ML estimates (not calculations):

ML-r2SCAN+rVV10 shifted to the HSE06 gap run on CsScSnBr6 (space group P312) finished: absorption threshold for vertical transitions at α = 1 μm⁻¹ = 3.57 eV